Surrogate-model predictions

At the ML-predicted r2SCAN+rVV10 level, Cmcm ZrSi2(021) on R3m NiS(11-20) shows a work of separation of 2.1 J/m².

At the ML-predicted r2SCAN+rVV10 level, CoF2(100) (P42/mnm)/MgSe2(100) (Pa-3) shows a work of separation of 1 J/m².

At the ML-predicted r2SCAN+rVV10 level, CuAu(001) (P4/mmm)/CuGaTe2(110) (I-42d) (remark: this method failed a lab check: work of separation) shows a work of separation of 1.7 J/m².

According to ML-predicted r2SCAN+rVV10, LaMg(100) (Pm-3m)/Cu2WS4(001) (I-42m) (remark: this method failed a lab check: work of separation) has a work of separation of 2 J/m².

According to ML-predicted r2SCAN+rVV10, I4/mmm TiAl3(101) on R-3m CaGa2As2(10-14) (remark: this method failed a lab check: work of separation) has a work of separation of 1.8 J/m².

According to ML-predicted r2SCAN+rVV10, the O-ended delafossite-type PtCoO2(01−11)–Mg(0001) interface (remark: this method has passed no lab check, and failed one on pairs that react) has a work of separation of 3.2 J/m².

At the ML-predicted r2SCAN+rVV10 level, BaPdS2(110) (Cmcm)/SrAs(10-10) (P-62m) shows a work of separation of 0.7 J/m².

According to ML-predicted r2SCAN+rVV10, BaPd(010) (Cmcm)/In(001) (I4/mmm) has a work of separation of 1.3 J/m².

At the ML-predicted r2SCAN+rVV10 level, Pnma FeB(001) on Cmcm ZrSi(001) shows a work of separation of 3 J/m².

At the ML-predicted r2SCAN+rVV10 level, HfH2(101) (I4/mmm)/ThRh3(100) (Pm-3m) shows a work of separation of 4.5 J/m².

According to ML-predicted r2SCAN+rVV10, Fm-3m Al(111) on P-1 In4Sn3O12(001) (remark: this method failed a lab check: work of separation) has a work of separation of 2.4 J/m².

At the ML-predicted r2SCAN+rVV10 level, Ni2In3(10-10) (P-3m1)/Ti(0001) (P63/mmc) shows a work of separation of 3.9 J/m².